Estimates, from a fitted model

# ML-estimated band gap [electronvolts]
ErV₂SbO₈ = 1.8
Sm₂MgO₄ = 5.1
YBi₂Sb₂F₁₉ = 4.7
W₀.₈Mo₀.₂O₃ = 2.6
CuSe3 = 1.1
Al₂.₃₂Ga₀.₆₈Si₀.₀₀₀₃N₃ = 5.3
monoclinic YCsSe₂ [P2₁/c, no. 14] = 3.1
cubic Ir₀.₅₈Rh₀.₃₀₆In₀.₀₅₄Se₂ [Pa3̄, no. 205] = 0.59